Estimated by a model fitted to DFT

compound	symmetry	system	functional	remark	result
diamond cubic Si	Fd-3m	one C atom in an interstitial position and one Si atom in an interstitial position side by side	ML-HSE06	-	defect-pair binding energy for C_i(0) + Si_i(+1) → C_i–Si_i(+1) 3.22 eV
wurtzite AlN	-	single Zn atom replacing Al as a nearest neighbour of the Na-on-Al substitution	ML-predicted HSE06	shallow levels aren't counted	ε(-1/-2) − E_V 1.7 eV
θ-Al2O3	-	complex of silicon replacing an oxygen atom and a N_i interstitial	ML-HSE06	shallow levels aren't counted	CBM-referenced depth of ε(+3/+1) 3.95 eV
4H-SiC	-	nearest-neighbor pair of interstitial Co and Al at a Si site	estimated HSE06	-	defect-pair binding energy for Al_Si(-1) + Co_i(+2) → Al_Si–Co_i(+1) 1.36 eV
tetragonal GeO2	-	Ta-on-Ge substitution and the Be_i defect side by side	ML-predicted HSE06	-	defect-pair binding energy for Ta_Ge(+1) + Be_i(+2) → Ta_Ge–Be_i(+3) -0.68 eV
monoclinic HfO2	-	nearest-neighbor pair of Fe in place of one Hf atom and B substituting for Hf	estimated HSE06	shallow levels aren't counted	ε(-3/-4) referenced to the valence band edge 5.57 eV
bulk hexagonal BN	-	P on N's site next to interstitial C	ML-HSE06	-	energy gain upon P_N(0) + C_i(0) → P_N–C_i(0) 1.57 eV
HfZrO4	Pc	Hf occupying one O site next to the Sc_Hf substitutional defect, an ordered alloy	surrogate HSE06	shallow levels aren't counted	energy of the -1/-2 transition above the valence band top 4.93 eV
β-Ga2O3	-	beryllium in place of one gallium atom next to a copper atom at an interstitial site	ML-HSE06	-	defect-pair binding energy for Be_Ga(0) + Cu_i(+2) → Be_Ga–Cu_i(+2) 1 eV
zinc-blende GaAs	-	complex of an As_Ga substitution and a missing As atom	ML-HSE06	-	energy lowering upon pairing, As_Ga(+1) + v_As(-1) → As_Ga–v_As(0) 1.47 eV
TiO2	-	-6 state of the Be_Ti–V_Ti complex, rutile	ML-r2SCAN	-	migration barrier 1.46 eV
germanium	-	Ni on interstitial sites carrying total charge +2	ML-HSE06	-	activation energy for migration 0.52 eV
wurtzite ZnO	-	complex of Ca substituting for Zn and a Mo_Zn substitution	ML-estimated HSE06	-	binding energy (positive if they attract) (Ca_Zn(0) + Mo_Zn(+2) → Ca_Zn–Mo_Zn(+2)) 0.08 eV
sinoite (Si2N2O)	-	Ge on the Si sublattice in the first coordination shell of the V_N defect	ML-HSE06	-	fixed-charge binding energy for Ge_Si(0) + v_N(0) → Ge_Si–v_N(0) 1.33 eV
bixbyite In2O3	-	one Sc atom in place of a host In atom directly beside Sc on the In sublattice	ML-predicted HSE06	-	binding energy (positive if they attract) (between neutral defects) 0.04 eV
rhombohedral LaAlO3	-	Ge interstitial [0]	ML-r2SCAN	-	migration barrier 1.13 eV
hexagonal La2O3	-	carbon substituting for lanthanum paired with a carbon atom occupying an oxygen site	ML-HSE06	shallow levels aren't counted	energy of the +3/+1 transition above the valence band top 3.17 eV
MgO	Fm-3m	P_O-H_i complex	estimated HSE06	-	complex binding energy for total charge 0 2.28 eV
wurtzite BeO	P63mc	Nb_Be substitution beside a nitrogen atom occupying an oxygen site	estimated HSE06	shallow levels aren't counted	thermodynamic charge transition level (+2/+1) from the valence band 3.23 eV
zinc-blende InP	-	Ca on In's site next to O on P's site	estimated HSE06	-	binding energy evaluated at the conduction band's bottom 0.98 eV
α-quartz SiO2	-	nearest-neighbor pair of zirconium on the silicon site and substitutional antimony on the silicon sublattice	ML-predicted HSE06	-	binding energy of the complex formed via Sb_Si(+1) + Zr_Si(0) → Sb_Si–Zr_Si(+1) 0.08 eV
wurtzite GaN	-	N at a site normally held by Ga with Ga at an interstitial site as its nearest neighbour	ML-predicted HSE06	-	complex binding energy for total charge 0 4.96 eV
Cu2O	Pn-3m	Hf_Cu-Sc_Cu complex	ML-predicted HSE06	shallow levels aren't counted	+2/+1 level, VBM-referenced 0.93 eV
InGaZnO4	P2/m	La on In's site next to N on O's site, an ordered alloy	estimated HSE06	-	neutral binding energy -0.2 eV